Machine-learning estimates, not calculations

At the estimated r²SCAN+rVV10 level, Fd-3m LuIr2(100) on Pm-3m MgAu(110) shows an ideal work of separation (W_sep) of 2.74 J/m².

At the estimated r²SCAN+rVV10 level, P21212 Pd7Se4(100) on R-3c Ti2O3(01-12) shows an ideal work of separation (W_sep) of 1.88 J/m².

At the estimated r²SCAN+rVV10 level, R-3m Y2C(0001) on P63/mmc C(0001) shows an ideal work of separation (W_sep) of 1.44 J/m².

According to estimated r²SCAN+rVV10, Fm-3m NiSi2(110) on Pm-3m YbHg(110) has an ideal work of separation (W_sep) of 2.42 J/m².

At the estimated r²SCAN+rVV10 level, Cmcm Sr2Ta2O7(010) on R-3c GaF3(10-14) shows an ideal work of separation (W_sep) of 0.82 J/m².

At the estimated r²SCAN+rVV10 level, Im-3m Mo(110) on P6/mmm TaB2(0001) shows an ideal work of separation (W_sep) of 5.62 J/m².

According to estimated r²SCAN+rVV10, Pm-3m YAg(100) on P63mc Ru7B3(10-10) has an ideal work of separation (W_sep) of 4.6 J/m².

At the estimated r²SCAN+rVV10 level, P6/mmm VB2(10-12) on P-3m1 Ba3MgNb2O9(10-12) (remark: this method failed a lab check: work of separation) shows an ideal work of separation (W_sep) of 2.02 J/m².

At the estimated r²SCAN+rVV10 level, I41/amd MoB(001) on Pa-3 RuSe2(100) (remark: this method failed a lab check: work of separation) shows an ideal work of separation (W_sep) of 1.86 J/m².

According to estimated r²SCAN+rVV10, P63/mmc PdTe(10-10) on Fm-3m Co2MnGe(110) has an ideal work of separation (W_sep) of 2.15 J/m².

According to estimated r²SCAN+rVV10, Cmcm ScGe2(010) on P2/c ScTaO4(010) (remark: this method failed a lab check: work of separation) has an ideal work of separation (W_sep) of 1.09 J/m².

At the estimated r²SCAN+rVV10 level, I4/mcm Hf2Si(101) on Fm-3m Ag(100) shows an ideal work of separation (W_sep) of 2.53 J/m².

At the estimated r²SCAN+rVV10 level, P63/mmc La(0001) on Pm-3m YbPd(110) shows an ideal work of separation (W_sep) of 1.99 J/m².

At the estimated r²SCAN+rVV10 level, P4/mmm MnIr(110) on F-43m ScPdSb(110) (remark: this method failed a lab check: work of separation) shows an ideal work of separation (W_sep) of 3.13 J/m².

At the estimated r²SCAN+rVV10 level, F-43m TbNiSb(110) on Pa-3 MgSe2(110) shows an ideal work of separation (W_sep) of 1.84 J/m².

According to estimated r²SCAN+rVV10, P-62m Pt2Ge(10-10) on P42/nmc HfO2(100) (remark: this method failed a lab check: work of separation) has an ideal work of separation (W_sep) of 1.18 J/m².

According to estimated r²SCAN+rVV10, Pm-3n Nb3Sn(110) on Fm-3m SrO(100) (remark: this method failed a lab check: work of separation) has an ideal work of separation (W_sep) of 1.61 J/m².

According to estimated r²SCAN+rVV10, Fd-3m YNi2(111) on Cmce Ga(100) has an ideal work of separation (W_sep) of 3.31 J/m².

According to estimated r²SCAN+rVV10, P4/mbm V3B2(100) on Pm-3m LuMg(100) has an ideal work of separation (W_sep) of 3.67 J/m².

According to estimated r²SCAN+rVV10, Fm-3m Rh(110) on R-3 BiI3(01-12) (remark: this method failed a lab check: work of separation) has an ideal work of separation (W_sep) of 1.87 J/m².

At the estimated r²SCAN+rVV10 level, R-3m LiPb(10-11) on Pca21 ZrO2(110) (remark: this method failed a lab check: work of separation) shows an ideal work of separation (W_sep) of 1.53 J/m².

At the estimated r²SCAN+rVV10 level, Pbcn Rh2O3(001) on Fd-3m C(110) shows an ideal work of separation (W_sep) of 3.74 J/m².

According to estimated r²SCAN+rVV10, Pm-3m HfRu(100) on P63/mmc Ru(10-10) has an ideal work of separation (W_sep) of 5.42 J/m².

According to estimated r²SCAN+rVV10, P63/mmc Pt2Si3(0001) on R-3c CaCO3(0001) (remark: this method failed a lab check: work of separation) has an ideal work of separation (W_sep) of 0.84 J/m².